ML estimates for materials that may not exist (not calculations)

ML-HSE06 + spin-orbit coupling predicts that an AlP0.4375Sb0.5625/GaP0.5625Sb0.4375 heterostructure, (001) orientation, at the in-plane lattice constant of GaAs (remark: this method failed a lab check) has a band offset CBM(second layer) − CBM(first layer) of 0.42 eV.
ML-HSE06 + spin-orbit coupling gives an InAs0.375P0.5625Sb0.0625/GaAs0.75Sb0.25 heterostructure, (110) orientation, at the in-plane lattice constant of InAs (remark: this method failed a lab check) a band offset CBM(second layer) − CBM(first layer) of -0.12 eV.
ML-HSE06 + spin-orbit coupling predicts that a Zn0.125Cd0.875S0.5625Te0.4375/InAs0.125P0.5625Sb0.3125 heterostructure, (110) orientation, at the in-plane lattice constant of InAs (remark: this method failed a lab check) has a band offset CBM(second layer) − CBM(first layer) of -0.22 eV.
ML-HSE06 + spin-orbit coupling predicts that ZnS0.0625Te0.9375/InAs0.75P0.25 on GaSb(001) (remark: this method failed a lab check) has a band offset CBM(second layer) − CBM(first layer) of -1.35 eV.
ML-HSE06 + spin-orbit coupling gives an Al0.75Ga0.25N/In0.25Al0.625Ga0.125N heterostructure, (0001) orientation, at the in-plane lattice constant of GaN (remark: this method failed a lab check) a band offset CBM(second layer) − CBM(first layer) of -0.95 eV.
ML-HSE06 + spin-orbit coupling predicts that a Hg0.625Mg0.375Se0.125Te0.875/Hg0.375Cd0.625S0.25Te0.75 heterostructure, (001) orientation, at the in-plane lattice constant of CdTe (remark: this method failed a lab check) has a band offset CBM(second layer) − CBM(first layer) of -0.15 eV.
ML-HSE06 + spin-orbit coupling predicts that an In0.75Ga0.25P/Al0.3125Ga0.6875As0.875P0.125 heterostructure, (001) orientation, at the in-plane lattice constant of Al0.125Ga0.875As (remark: this method failed a lab check) has a band offset CBM(second layer) − CBM(first layer) of 0.37 eV.
ML-HSE06 + spin-orbit coupling gives an In0.6875Ga0.3125As0.8125Sb0.1875/In0.125Al0.125Ga0.75Sb heterostructure, (001) orientation, at the in-plane lattice constant of GaSb (remark: this method failed a lab check) a band offset CBM(second layer) − CBM(first layer) of 0.88 eV.
ML-HSE06 + spin-orbit coupling gives In0.25Ga0.75As/In0.0625Al0.5625Ga0.375As on GaAs(110) (remark: this method failed a lab check) a band offset CBM(second layer) − CBM(first layer) of 0.50 eV.
ML-HSE06 + spin-orbit coupling predicts that an In0.9375Ga0.0625As0.9375Sb0.0625/Hg0.4375Cd0.5625Se heterostructure, (001) orientation, at the in-plane lattice constant of GaSb (remark: this method failed a lab check) has a band offset CBM(second layer) − CBM(first layer) of -0.10 eV.
ML-HSE06 + spin-orbit coupling predicts that a Si0.46875Ge0.53125/Si0.84375Ge0.15625 heterostructure, (110) orientation, at the in-plane lattice constant of In0.25Ga0.75As (remark: this method failed a lab check) has a band offset CBM(second layer) − CBM(first layer) of -0.16 eV.
ML-HSE06 + spin-orbit coupling predicts that an Al0.5625Ga0.4375As0.875Sb0.125/In0.75Al0.25P heterostructure, (001) orientation, at the in-plane lattice constant of GaAs (remark: this method failed a lab check) has a band offset CBM(second layer) − CBM(first layer) of -0.13 eV.
ML-HSE06 + spin-orbit coupling gives an In0.625Al0.1875Ga0.1875As/Zn0.75Cd0.25S0.4375Se0.5625 heterostructure, (001) orientation, at the in-plane lattice constant of GaAs (remark: this method failed a lab check) a band offset CBM(second layer) − CBM(first layer) of 0.21 eV.
ML-HSE06 + spin-orbit coupling predicts that GaSb/Hg0.0625Cd0.8125Mg0.125S0.8125Se0.1875 on InP(001) (remark: this method failed a lab check) has a band offset CBM(second layer) − CBM(first layer) of -0.76 eV.
ML-HSE06 + spin-orbit coupling predicts that a Zn0.0625Cd0.9375Te/Hg0.3125Mg0.6875Se0.3125Te0.6875 heterostructure, (110) orientation, at the in-plane lattice constant of MgSe0.1875Te0.8125 (remark: this method failed a lab check) has a band offset CBM(second layer) − CBM(first layer) of -0.23 eV.
ML-HSE06 + spin-orbit coupling predicts that an In0.3125Ga0.6875As/In0.125Ga0.875As0.5625P0.4375 heterostructure, (001) orientation, at the in-plane lattice constant of MgS (remark: this method failed a lab check) has a band offset CBM(second layer) − CBM(first layer) of 0.42 eV.